FeGa2S4 (2L)
functional: ML-r²SCAN+rVV10
remark: this method failed a lab check
W_sep: 0.263 J/m^2

a-SnO2–ZrO2–ZnO (68 mol% SnO2, 24 mol% ZrO2, 8 mol% ZnO)
functional: ML-DFT-r2SCAN
remark: a learned potential made the glass
static relative permittivity: 16.1

YSc(BiO3)2 (R-3, No. 148)
functional: ML-DFT-r2SCAN
remark: without LO-TO splitting
highest optical phonon frequency at Γ: 632 cm⁻¹

LiAc2AgO2Se2 (P-4m2, No. 115)
functional: ML-DFT-r2SCAN
electron band mass: 0.31 mₑ

Ti3C2 (R-3m, No. 166)
functional: ML-DFT-PBEsol
bulk modulus B0: 166 GPa

Hf2TiO6 (P21/c)
functional: ML-DFT-r2SCAN
remark: without LO-TO splitting
highest optical phonon frequency at Γ: 803 cm⁻¹

Pmc2_1 ScAlN2(010) [wurtzite (10-10)] grown on R-3 BaSnF6(11-20)
functional: ML-r²SCAN+rVV10 with HSE06 band edges
barrier height for holes going from the film to the substrate: 5.61 eV

diamond(110)–LaS interface
functional: ML-r²SCAN with HSE06 band edges
remark: this method failed a lab check
φBn: 3.93 eV